# Machine-learning estimates (not simulated directly)

| Compound | Space group | Case | Method | Remark | Result |
|---|---|---|---|---|---|
| Cu4 Ge1 Pd4 | C2, No. 5 | - | ML-DFT-r2SCAN | - | cohesive energy 4.16 eV atom⁻¹ |
| Cu1 K2 Ta1 | Cmcm, No. 63 | - | ML-r2SCAN+rVV10 | - | centroid of the phonon DOS 109 1/cm |
| Br12 Ca1 Cs4 Mg1 Rb4 | P-3, No. 147 | - | ML-r2SCAN+rVV10 and r2SCAN | - | polaron binding energy E_pol (electron) 66 meV |
| Ag1 Ga5 S4 Se4 | P-42m, No. 111 | for T = 300 K | ML-DFT-r2SCAN | - | lattice thermal diffusivity (D_lat) 1.77 mm²/s |
| CsDy(CO3)2 | C2/c | - | ML-DFT-r2SCAN | - | maximum polar LO phonon wavenumber 1625 1/cm |
| Al2 Ir2 W1 Zn1 Zr3 | Amm2, No. 38 | - | ML-DFT-r2SCAN | - | largest magnetic moment from the spin density integrated over an atomic sphere 0.44 μB |
| Co4 Cu3 Ga2 Zn9 | Amm2, No. 38 | - | ML-DFT-r2SCAN | - | largest magnetic moment from the spin density integrated over an atomic sphere 1.48 μB |
| Mo2 O8 W1 | P-3m1, No. 164 | - | ML-r2SCAN+rVV10 | - | elastic constant C11 151 GPa |
| As1 Bi1 Ir5 | P4/mmm, No. 123 | - | ML-DFT-r2SCAN | - | imaginary dielectric function ε2 (interband only) at 3 eV 20.3 |
| C1 Cd1 Er2 Ir1 | P4/mmm, No. 123 | - | ML-DFT-r2SCAN | - | DOS(EF) 0.453 per eV per atom |
| Ga3 Ru4 W1 | R-3m, No. 166 | - | ML-DFT-r2SCAN | - | elastic constant C13 171 GPa |
| Ge3 Lu4 O12 | P-1, No. 2 | for T = 300 K | ML-DFT-r2SCAN | - | isochoric heat capacity per unit volume 2.57 MJ/(m³ K) |
| Mn2 N1 Sc1 Si1 | Cmcm, No. 63 | Vac_Sc^{0}, Sc-rich conditions | ML-DFT-r2SCAN | - | net magnetic moment change Δμ 0.03 μB |
| Cu1 In2 Rh2 Sc5 | P4/mbm, No. 127 | - | ML-DFT-r2SCAN | - | imaginary dielectric function ε2 (interband only) at 3 eV 12.8 |
| ZrGa12 | Im-3 | - | ML-DFT-r2SCAN | - | imaginary dielectric function ε2 (interband only) at 0.75 eV 127 |
| Ga1 Ni1 V2 | Immm, No. 71 | - | ML-DFT-r2SCAN | - | spin polarization P of the electric current 4 % |
| Zn5P6S13O5 | I-43m | interstitial S | ML-r2SCAN with HSE06 band edges | further charges may be stable | (+1/0) level's depth below the conduction band minimum 3.18 eV |
| Co0.48W0.39Pt0.13 amorphous alloy | - | - | ML-DFT-r2SCAN | a learned potential made the glass | average coordination number 12.4 |
| Br8 Cs1 In2 Tl1 | I-4, No. 82 | - | ML-r2SCAN shifted to the HSE06 gap + SOC | - | 589 nm refractive index 1.94 |
| Mg2 O8 Ta2 Zn1 | P-1, No. 2 | for T = 300 K | ML-r2SCAN+U | - | median mean free path (MFP) of heat-conducting phonons 31.2 nm |
| Mg6 Se6 Te1 | C222, No. 21 | - | ML-r2SCAN+rVV10 and r2SCAN | - | sum of IR intensities 3598 km/mol |
| Al3 Ga4 Sn2 | P-1, No. 2 | - | ML-DFT-r2SCAN | - | estimated electronic band gap Eg with SOC included 0.00 eV |
| Ag1 Dy1 O2 | I41md, No. 109 | (100) facet | ML-DFT-r2SCAN | 4f levels left out | estimated surface band gap 1.53 eV |
| Pr2 Th3 | R-3m, No. 166 | - | ML-DFT-r2SCAN | - | unscreened plasma energy of the conduction electrons 4.25 eV |